Within ML-r2SCAN, amorphous Mg20.3La19Ti2.2Si1.7O56.7 (remark: a learned potential made the glass) is found to have a form. energy of -3.2 eV per atom. Within ML-r2SCAN, the (101) facet of NaO3Ti (P-1) is found to have a surface energy of 0.6 J/m².